Neural-network predictions (not first-principles results):

Ba15SrSn8O32 (space group Cm, No. 8) by ML-r2SCAN meta-GGA → high-frequency relative permittivity 3.90
SrNdGaO4 (space group P212121) by ML-r2SCAN meta-GGA → clamped-ion permittivity ε_∞ computed with the r2SCAN functional 3.88
CuSbS2 (space group P4/mbm, No. 127) by ML-HSE06 hybrid DFT → high-frequency relative permittivity 11.5
BeSiAs2 (space group Pna21, No. 33) by ML-r2SCAN meta-GGA → high-frequency relative permittivity 9.8
SnGeS2 (space group P21/c, No. 14) by ML-HSE06 hybrid DFT → high-frequency relative permittivity 10.5
Ca7ZnGe16O40 (space group Cm, No. 8) by ML-r2SCAN meta-GGA → high-frequency relative permittivity 3.50
BeGaBO4 (space group I212121) by ML-HSE06 hybrid DFT → high-frequency relative permittivity 3.09
RbLaZnSe3 (space group Cmcm, No. 63) by ML-r²SCANh → high-frequency relative permittivity 4.71
C11H15ClN4O (space group P-1, No. 2) by ML-r²SCANh → high-frequency relative permittivity 2.80
Ca3SnSi2O9 (space group P21/c, No. 14) by ML-HSE06 hybrid DFT → high-frequency relative permittivity 2.90
Sr2CeHfMnZn2S9 (space group Imma) by ML-r²SCAN+U and HSE06 → high-frequency relative permittivity 6.29
Sb3Si(PO4)6 (space group R3, No. 146) by ML-HSE06 hybrid DFT → high-frequency relative permittivity 2.87